crystal  symmetry  theory  remark  result
ML HfSe₂ supported on Co (10-10)  -  ML-r2SCAN+rVV10 with HSE06 band edges  this method failed a lab check  n-SBH 0.2 eV
film of ScAs (100) on Te₂SO₇ (010)  -  ML-r2SCAN+rVV10 with HSE06 band edges  this method failed a lab check  n-SBH 0.4 eV
Fm-3m AgCl(110) on Pm-3m K3AuO(110)  -  ML-r2SCAN+rVV10 with HSE06 band edges  -  hole barrier from AgCl into K₃AuO -1.5 eV
Cs₇(CN)Cl₆  #2  ML-DFT (r2SCAN)  without LO-TO splitting  top zone-centre optical mode 1162 1/cm